Machine-learning estimates for materials that may not exist.

[ML-r2SCAN with HSE06 band edges] InGaP2(001) with a Ca5Sb3 overlayer (remark: this method failed a lab check): Ec − EF at the interface = 0.57 eV
[ML-r2SCAN with HSE06 band edges] AlN(000-1) with a CuAl2 overlayer (remark: this method failed a lab check): Ec − EF at the interface = 1.94 eV
[ML-r2SCAN with HSE06 band edges] Be5Au on β-Ga2O3(100) (remark: this method failed a lab check): Ec − EF at the interface = -0.13 eV
[ML-r2SCAN with HSE06 band edges] Si(111) with a ScRh3 overlayer, with interfacial S (remark: this method failed a lab check): Ec − EF at the interface = 0.53 eV